Surrogate-model predictions

ML-estimated r2SCAN+rVV10 run on tetragonal Mo3B2(201)/tetragonal Hf3Ge2(110) finished: work of separation = 4.35 J m-2
ML-estimated r2SCAN+rVV10 run on β-Co(111)/cubic GeTe(110) (remark: this method failed a lab check: work of separation) finished: work of separation = 1.9 J m-2
ML-estimated r2SCAN+rVV10 run on Pm-3n Nb3Ge(111) on Im-3m K(110) finished: work of separation = 0.86 J m-2
ML-estimated r2SCAN+rVV10 run on hexagonal Mg(0001)/tetragonal TiSb2(112) finished: work of separation = 1.44 J m-2
ML-estimated r2SCAN+rVV10 run on hexagonal TaSi2(10-11)/rhombohedral FeBO3(0001) (remark: this method failed a lab check: work of separation) finished: work of separation = 1.72 J m-2
ML-estimated r2SCAN+rVV10 run on I4/mmm In(001) on Fm-3m NdTe(100) finished: work of separation = 1 J m-2
ML-estimated r2SCAN+rVV10 run on Pm-3m HfRu(111) on Fm-3m HfO2(111) (remark: this method failed a lab check: work of separation) finished: work of separation = 1.93 J m-2
ML-estimated r2SCAN+rVV10 run on Cmc21 Ca3Ti2O7(100) on Fd-3m C(100) finished: work of separation = 1.97 J m-2
ML-estimated r2SCAN+rVV10 run on cubic LaPd3(111)/cubic InP(110) (remark: this method failed a lab check: work of separation) finished: work of separation = 1.65 J m-2
ML-estimated r2SCAN+rVV10 run on film of La(111) on Ni2B(101) (remark: this method has passed no lab check, and failed one on pairs that react) finished: work of separation = 3.65 J m-2
ML-estimated r2SCAN+rVV10 run on TaN(11-20) (P-62m)/rhombohedral KLaS2(10-14) (remark: this method failed a lab check: work of separation) finished: work of separation = 0.74 J m-2
ML-estimated r2SCAN+rVV10 run on film of Ti(0001) on Al-terminated AlB2(0001) (remark: this method has passed no lab check, and failed one on pairs that react) finished: work of separation = 4.19 J m-2
ML-estimated r2SCAN+rVV10 run on Fd-3m HfMo2(111) on R3m Sb2TeSe2(0001) (remark: this method failed a lab check: work of separation) finished: work of separation = 3.14 J m-2
ML-estimated r2SCAN+rVV10 run on rhombohedral KPrS2(10-14)/orthorhombic As2O5(100) finished: work of separation = 1.55 J m-2
ML-estimated r2SCAN+rVV10 run on tetragonal ZnGeP2(110)/rhombohedral RbHoO2(10-14) finished: work of separation = 0.64 J m-2
ML-estimated r2SCAN+rVV10 run on P4/mbm V3B2(110) on R-3m PdCoO2(01-12) finished: work of separation = 4.37 J m-2
ML-estimated r2SCAN+rVV10 run on NaCl-type KH(100)/rhombohedral RbYS2(10-11) finished: work of separation = 0.25 J m-2
ML-estimated r2SCAN+rVV10 run on tetragonal ZrAl3(001)/tetragonal CdZnTe2(001) [zincblende (100)] (remark: this method failed a lab check: work of separation) finished: work of separation = 0.94 J m-2
ML-estimated r2SCAN+rVV10 run on monoclinic Y2Si2O7(010)/cubic perovskite RbCaF3(100) finished: work of separation = 1.4 J m-2
ML-estimated r2SCAN+rVV10 run on K(110) on TiSi-ended Ti5Si3(10−11) (Mn5Si3 structure) (remark: this method has passed no lab check, and failed one on pairs that react) finished: work of separation = 0.94 J m-2
ML-estimated r2SCAN+rVV10 run on Pm-3m TiRu(100) on Fm-3m NiSi2(110) finished: work of separation = 4.28 J m-2
ML-estimated r2SCAN+rVV10 run on hexagonal Co(0001)/β-BiF3(010) (remark: this method failed a lab check: work of separation) finished: work of separation = 0.75 J m-2
ML-estimated r2SCAN+rVV10 run on V(110) on Ta-ended TaB2(0001) (aluminium diboride structure) (remark: this method has passed no lab check, and failed one on pairs that react) finished: work of separation = 5.51 J m-2
ML-estimated r2SCAN+rVV10 run on C2/m Al2O3(100) on Fm-3m KCl(100) finished: work of separation = 0.29 J m-2
ML-estimated r2SCAN+rVV10 run on TiSi2(010) (Fddd)/hexagonal CdSe(10-10) (remark: this method failed a lab check: work of separation) finished: work of separation = 0.99 J m-2
ML-estimated r2SCAN+rVV10 run on F-43m BeTe(110) on I-42d CuGaSe2(101) finished: work of separation = 0.35 J m-2
ML-estimated r2SCAN+rVV10 run on Fm-3m Au(100) on Pnma TiB(001) finished: work of separation = 3.51 J m-2
ML-estimated r2SCAN+rVV10 run on hexagonal Dy(10-10)/cubic LaZn(110) finished: work of separation = 1.91 J m-2
ML-estimated r2SCAN+rVV10 run on Sb(0001) on In2O3(11−20) (corundum structure) (remark: this method failed a lab check: a work of adhesion's change between two substrates) finished: work of separation = 0.52 J m-2
ML-estimated r2SCAN+rVV10 run on hexagonal close-packed Lu(10-10)/monoclinic Ni5Ge3(110) finished: work of separation = 3.98 J m-2
ML-estimated r2SCAN+rVV10 run on I41/amd Mg2NF(001) on P42/mnm SnO2(110) finished: work of separation = 1.44 J m-2
ML-estimated r2SCAN+rVV10 run on I-4 Ni3P(110) on P6/mmm ThNi2(0001) finished: work of separation = 3.5 J m-2